Estimates for ideal, clean interfaces

| crystal | functional | remark | work of separation [J/m²] |
|---|---|---|---|
| I4/mmm MoSi2(101) on C2/m As2Te3(100) | surrogate r²SCAN+rVV10 | this method failed a lab check: work of separation | 1.34 |
| F-43m BeSe(110) on Fm-3m HfO2(110) | surrogate r²SCAN+rVV10 | - | 1.82 |
| fluorite-type HgF₂(110) with a cubic YSe(100) overlayer | surrogate r²SCAN+rVV10 | this method failed a lab check: work of separation | 4.77 |
| cubic CsBr(110) with an orthorhombic LaRh(010) overlayer | surrogate r²SCAN+rVV10 | this method failed a lab check: work of separation | 0.46 |
| Ir(111) on CaMoO4(001) (scheelite structure) | surrogate r²SCAN+rVV10 | this method failed a lab check: a work of adhesion's change between two substrates | 0.85 |
| I41/amd Sn(101) on Pm-3m TbHg(111) | surrogate r²SCAN+rVV10 | - | 2.15 |
| Fm-3m K2SnCl6(100) on I4/mcm Ba3SiO5(001) | surrogate r²SCAN+rVV10 | - | 0.66 |
| orthorhombic Na₂PtO₂(001) with a hexagonal Pt₂Ge(112̄1) overlayer | surrogate r²SCAN+rVV10 | this method failed a lab check: work of separation | 0.88 |
| trigonal SiO₂(011̄1) with a L10 NbIr(100) overlayer | surrogate r²SCAN+rVV10 | this method failed a lab check: work of separation | 2.72 |
| cubic Fe₄N(111) with a rhombohedral PtTe(0001) overlayer | surrogate r²SCAN+rVV10 | - | 2.02 |
| MoSi2-type OsAl₂(001) with a cubic PbSe(100) overlayer | surrogate r²SCAN+rVV10 | - | 1.44 |
| film of Sn(100) on BaWO₄(101) | surrogate r²SCAN+rVV10 | this method failed a lab check: a work of adhesion's change between two substrates | 0.44 |
| cubic Mo₃Si(111) with a bcc Nb(110) overlayer | surrogate r²SCAN+rVV10 | - | 4.5 |
| tetragonal PbTiO₃(100) with a C15 MgCu₂(110) overlayer | surrogate r²SCAN+rVV10 | this method failed a lab check: work of separation | 1.77 |
| Fm-3m Cu(110) on Pm-3m TiTc(100) | surrogate r²SCAN+rVV10 | - | 3.81 |
| cubic MgPd(111) with an orthorhombic Ag₃Sn(100) overlayer | surrogate r²SCAN+rVV10 | - | 2.32 |
| Pm-3m LiTl(110) on P-6m2 WC(10-11) | surrogate r²SCAN+rVV10 | - | 2.26 |
| β-K₂SO₄(100) with an orthorhombic BaAg₂(011) overlayer | surrogate r²SCAN+rVV10 | this method failed a lab check: work of separation | 0.65 |
| rhombohedral InF₃(011̄2) with an orthorhombic LaYO₃(110) overlayer | surrogate r²SCAN+rVV10 | - | 1.81 |
| cubic LaRu₂(111) with a cubic Yb(110) overlayer | surrogate r²SCAN+rVV10 | - | 1.97 |
| tetragonal BaTe₃(100) with a trigonal SnSe₂(0001) overlayer | surrogate r²SCAN+rVV10 | - | 0.2 |
| hexagonal BaNiO₃(112̄0) with a bcc Nb(100) overlayer | surrogate r²SCAN+rVV10 | this method failed a lab check: work of separation | 4.92 |
| wurtzite CuI(0001)B with a rhombohedral PdCoO₂(0001) overlayer | surrogate r²SCAN+rVV10 | this method failed a lab check: work of separation | 2.02 |
| monoclinic HfO₂(111̄) with an orthorhombic CaBr₂(010) overlayer | surrogate r²SCAN+rVV10 | - | 0.73 |